Q: What does ML-r²SCAN+rVV10 give for amorphous MoSiCN (atomic ratio Mo:Si:C:N = 61:19:14:6, 2.247 g/cc) (remark: a learned potential made the glass)?
A: The Young's modulus of elasticity is 215 GPa.